According to ML-r2SCAN meta-GGA, La12Sm3ZnFe6Ru in #194 has a formation enthalpy of 0.0 eV atom⁻¹. According to ML-r2SCAN+rVV10 with HSE06 band edges, Zr_Sc in MgSc2S4 in #36 (remark: further charges may be stable) has a (1+/0) level relative to the valence band maximum of 2.0 eV.